Learned estimates of DFT results for materials that may not exist (not calculations):

[ML-DFT (r2SCAN)] In3Zr6Ac8N14O3 [P1, #1]: direction-averaged coefficient of linear thermal expansion (CLTE) at 300 K = 8 ppm/°C
[ML-r2SCAN, quasi-harmonic to first order] Sr5Ga4Fe2O14 [P21/c]: direction-averaged linear expansion coefficient αL(300 K) computed with the r2SCAN functional = 10 ppm/°C
[ML-DFT (r2SCAN)] Sr8Ni2SnHg3 [Pmmn]: direction-averaged coefficient of linear thermal expansion (CLTE) at 300 K = 18 ppm/°C
[ML-r2SCAN, quasi-harmonic to first order] PdIr2Ni [Pm-3m, #221]: direction-averaged linear expansion coefficient αL(300 K) computed with the r2SCAN functional = 9 ppm/°C
[ML-r2SCAN+rVV10] Fe2Sb3As [Pm, #6]: direction-averaged coefficient of linear thermal expansion (CLTE) at 300 K = 11 ppm/°C
[ML-DFT (r2SCAN)] OsGe [P213]: direction-averaged coefficient of linear thermal expansion (CLTE) at 300 K = 6 ppm/°C
[ML-r2SCAN, quasi-harmonic to first order] Pt9CrSb2 [P4/mmm, #123]: direction-averaged linear expansion coefficient αL(300 K) computed with the r2SCAN functional = 11 ppm/°C
[ML-r2SCAN, quasi-harmonic to first order] Ga2InHf [P-6m2, #187]: direction-averaged linear expansion coefficient αL(300 K) computed with the r2SCAN functional = 14 ppm/°C
[ML-r2SCAN, quasi-harmonic to first order] Pt2Ti [P-3m1, #164]: direction-averaged linear expansion coefficient αL(300 K) computed with the r2SCAN functional = 10 ppm/°C
[ML-r2SCAN+rVV10] CuLiTe2 [I-42d]: direction-averaged coefficient of linear thermal expansion (CLTE) at 300 K = 12 ppm/°C
[ML-r2SCAN, quasi-harmonic to first order] Rh5Pt12Ag [P-1]: direction-averaged linear expansion coefficient αL(300 K) computed with the r2SCAN functional = 9 ppm/°C
[ML-r2SCAN, quasi-harmonic to first order] Au8Pb3Mg3Rb9Cs5 [P2_1, #4]: direction-averaged linear expansion coefficient αL(300 K) computed with the r2SCAN functional = 29 ppm/°C
[ML-r2SCAN, quasi-harmonic to first order] V3TmS3 [P63/m]: direction-averaged linear expansion coefficient αL(300 K) computed with the r2SCAN functional = 11 ppm/°C
[ML-r2SCAN, quasi-harmonic to first order] Sr2GaAsN [P4/mbm]: direction-averaged linear expansion coefficient αL(300 K) computed with the r2SCAN functional = 16 ppm/°C
[ML-DFT (r2SCAN)] Li2AgGe3As3Se3 [P3m1]: direction-averaged coefficient of linear thermal expansion (CLTE) at 300 K = 11 ppm/°C
[ML-r2SCAN, quasi-harmonic to first order] Zn2O5S [C2/m, #12]: direction-averaged linear expansion coefficient αL(300 K) computed with the r2SCAN functional = 12 ppm/°C